compound  theory  remark  W_adh (upper limit 2 × metal surface energy) [J/m^2]
Zr (0001)/TaSi2 (10−11) interface  ML-r2SCAN+rVV10  this method failed a lab check  3.9